Surrogate-model predictions

At the ML-r²SCAN+rVV10 level, GaF₃ (101̄4)/KBiS₂ (112̄0) shows a work of separation per unit area of 0.8 J m-2.

According to ML-r²SCAN+rVV10, Ti₃Al (202̄1)/AgGaS₂ (103) (remark: this method failed a lab check: work of separation) has a work of separation per unit area of 2.8 J m-2.

According to ML-r²SCAN+rVV10, NbB (010)/monoclinic HfO₂ (101̄) (remark: this method failed a lab check: work of separation) has a work of separation per unit area of 2.5 J m-2.

According to ML-r²SCAN+rVV10, P63/mmc Ti3SiC2(0001) on Fm-3m Ir(111) has a work of separation per unit area of 6.1 J m-2.

According to ML-r²SCAN+rVV10, Pnma Ni2Si(001) on R-3m CuGaO2(01-12) (remark: this method failed a lab check: work of separation) has a work of separation per unit area of 1.4 J m-2.

According to ML-r²SCAN+rVV10, a NiAl (110)/ZrN (110) (rock salt type) stack (remark: this method has passed no lab check, and failed one on pairs that react) has an interface separation energy of 2.9 J m-2.

According to ML-r²SCAN+rVV10, I4/mmm TiGa3(101) on Pnma MoO3(100) (remark: this method failed a lab check: work of separation) has a work of separation per unit area of 1.7 J m-2.

According to ML-r²SCAN+rVV10, Pm-3m ZrRh3(111) on Pm-3m ScPt(111) has a work of separation per unit area of 3.5 J m-2.